Rough figures, taken from calculations and perturbed at random

cubic Y2O3 (space group Ia-3, #206), nearest-neighbor F_O–Si_Y pair by approximate HSE06 -> ε(1-/2-) − Ev 5.36 eV
monoclinic HfO2 (space group P2_1/c, #14), nearest-neighbor Ti_Hf–Li_i pair by approximate HSE06 -> ε(1+/0) − Ev 3.25 eV
zinc-blende GaAs (space group F-43m, #216), As_Ga center by approximate HSE06 -> ε(2+/1+) − Ev 0.87 eV
rutile SnO2, Al_Sn center by approximate HSE06 -> ε(0/1-) − Ev 0.73 eV
4H-SiC (space group P63mc), B on Si's site next to B on Si's site by approximate HSE06 -> ε(1-/2-) − Ev 0.93 eV